Estimated by a model fitted to DFT

Q: What does surrogate r²SCAN+rVV10 give for P-6m2 ZrTe(10-11) on I4/mcm W5Si3(101)?
A: The work of separation is 3.02 J/m².